Estimates, from a fitted model

ML-estimated hardness [GPa]:
KAl, 1.22
Co0.962Cu0.027Fe0.53Ir0.012Pt2.469, 2.88
Al2.9285Cd0.01Ni2.0395Fe0.022, 14.2
Nd1.7Sm0.3Sn2O7 (neodymium samarium tin oxide), 11.4
Cu3SeO4, 3.27
Ba(WGe)2, 5.8
SrGeCuSe3, 2.39
CsZrAgSe3 (cesium zirconium silver selenide), 1.43